Compound, Functional, Electron barrier [eV]
ZnTiO3 (0001)–Sc (0001) interface, ML-r2SCAN+rVV10 with HSE06 band edges, 0.7
Si2N2O (110)–Ca (111) interface, ML-r2SCAN+rVV10 with HSE06 band edges, 3.0